Machine-learning estimates, not calculations

| crystal | functional | remark | work of separation [J/m²] |
|---|---|---|---|
| Cmce P(010) on C2/m Ga4GeO8(20-1) | estimated r2SCAN+rVV10 | - | 0.26 |
| Li(100)/Rh(110) stack | estimated r2SCAN+rVV10 | - | 3.24 |
| Ti5Te4(100)/CoSi2(110) stack | estimated r2SCAN+rVV10 | - | 1.24 |
| Sn(110)/NaBr(100) stack | estimated r2SCAN+rVV10 | this method failed a lab check: work of separation | 0.26 |
| P63/mmc Os(10-10) on Pbam Ca2SnO4(010) | estimated r2SCAN+rVV10 | this method failed a lab check: work of separation | 2.17 |
| BaSiO3(001)/cubic GeTe(110) stack | estimated r2SCAN+rVV10 | - | 0.44 |
| Cmcm Fe3Al2Si4(021) on Fd-3m Si(110) | estimated r2SCAN+rVV10 | this method failed a lab check: work of separation | 2.65 |
| NbAs2(001)/SnO2(110) stack | estimated r2SCAN+rVV10 | this method failed a lab check: work of separation | 2.12 |
| Zr5Te4(100)/YFeO3(001) stack | estimated r2SCAN+rVV10 | this method failed a lab check: work of separation | 1.35 |
| ScAl3(100)/HoRh(111) stack | estimated r2SCAN+rVV10 | - | 3.46 |
| Pm-3m ScAl3(100) on P-6m2 MoC(10-10) | estimated r2SCAN+rVV10 | - | 4.36 |
| Li(111)/TiTc(100) stack | estimated r2SCAN+rVV10 | - | 2.34 |